Crystal & Functional & Free energy of segregation to grain boundaries [eV] \\
\hline
Pt alloyed with Te (T = 700 K) & ML-r2SCAN & -0.73 \\
Al alloyed with I (T = 550 K) & ML-r2SCAN & -1.79 \\
N in hcp Co at 450 K & ML-r2SCAN & -0.56 \\
Ge in Ni at 650 K & ML-r2SCAN & -0.37 \\
W alloyed with Fe (T = 850 K) & ML-r2SCAN & -0.89 \\
Rh alloyed with Sc (T = 750 K) & ML-r2SCAN & -0.44 \\
Sb in Mo at 550 K & ML-r2SCAN & -1.15 \\
Be in Mo at 500 K & ML-r2SCAN & -1.36 \\